Machine-learning estimates, not calculations

monoclinic HfO2 in P21/c, As on Hf's site next to Sc on Hf's site
functional: ML-estimated DFT-HSE06
remark: shallow levels aren't counted
trap level Et − Ev (2−/4−): 5.06 eV